uzonite (tetraarsenic pentasulfide), calcium in an interstitial position / an ML model of the study of a defect (r2SCAN+rVV10, against HSE06's band edges) (remark: further charges may be stable) / E_form (mid-gap Fermi level, growth conditions favoring the defect) 2.15 eV
palladium disulfide (P-3m1), sulfur vacancy, in the growth that favours it most / ML-r2SCAN+rVV10 with HSE06 band edges (remark: further charges may be stable) / midgap formation energy 1.34 eV